Output of a DFT surrogate for possibly hypothetical materials (not simulated directly):

As45S14Sb37Se4 glass was studied in ML-r2SCAN+D3 (remark: a learned potential made the glass), where its estimated bandgap energy with band tails omitted equals 1.15 eV.

Si0.41Sr0.31Na0.28O1.27 glass was studied in ML-r2SCAN+rVV10 (remark: a learned potential made the glass), where its formation energy equals -2.96 eV/atom.